formula  theory  remark  barrier height for holes going from the first layer to the second layer [eV]
Al0.3125Ga0.6875As/In0.5Al0.5As on GaAs(001)  ML-HSE06 + spin-orbit coupling  this method failed a lab check  -0.1